# Output of a DFT surrogate for materials that may not exist (not calculations)

When Fe4 Nd2 Th1 [Immm] is calculated with ML-r2SCAN, the bulk modulus is 65 GPa. We ran ML-HSE06 on melt-quenched amorphous SiO$_{2}$-Ta$_{2}$O$_{5}$-Sc$_{2}$O$_{3}$ (molar ratio 75.8:19.3:5) (remark: a learned potential made the glass) and found that its predicted bandgap energy with band tails included is 5.15 eV. When La1 Zn1 [Cmcm] is calculated with ML-r2SCAN, the predicted E$_{gap}$ is 0.00 eV. When Ag1 H6 Li1 O12 Th4 [I-42m] (300 K) is calculated with ML-r2SCAN, the monoisotopic lattice thermal conductivity is 2.32 W/mK. We ran ML-PBEsol on In3 Mg2 Ni1 Tl3 [P-62m] and found that its heat of formation is -0.04 eV atom⁻¹. When P4/mmm TiAl(110) on C2/c SrGa4O7(110) is calculated with ML-r2SCAN+rVV10 (remark: this method failed a lab check), the W$_{sep}$ is 2.18 J m-2. We ran ML-r2SCAN+rVV10 with HSE06 band edges on F$_{Se}$ in spinel Er$_{2}$MgSe$_{4}$ (remark: further charges may be stable; 4f levels left out) and found that its (1+/0) charge transition level above the VBM is 2.17 eV. We ran ML-r2SCAN+U on O7 Sr3 V2 [Cmc2$_{1}$] and found that its modulus of rigidity (G) is 70 GPa.